Output of a DFT surrogate for known or invented materials.

When Ge3Bi4O12 (I-43d) is calculated with ML-r2SCAN (remark: without LO-TO splitting), the highest Γ-point phonon frequency is 819 1/cm.
We ran ML-r2SCAN on Sm2Gd4Te3O15 (C2/c) (remark: without LO-TO splitting) and found that its highest Γ-point phonon frequency is 726 1/cm.
We ran ML-r2SCAN+rVV10 on Zr2NiP2S10 (Pmm2) (remark: without LO-TO splitting) and found that its highest Γ-point phonon frequency is 614 1/cm.
We ran ML-r2SCAN on Be7ZnIn16Si8N32 (P4) (remark: without LO-TO splitting) and found that its highest Γ-point phonon frequency is 940 1/cm.